Crystal; Space group; Theory; Averaged LO-phonon energy ELO [meV]
AgAl2PSe2; I-4m2; ML-r2SCAN+rVV10 and r2SCAN; 40.8
Mg3MoO6; R-3; ML-DFT-r2SCAN; 77.1
ordered Sn2.25Ge0.75As3.5P0.5; Cc; ML-r2SCAN+rVV10 and r2SCAN; 24.5
CuAlAsS; R3m; ML-DFT-r2SCAN; 40.7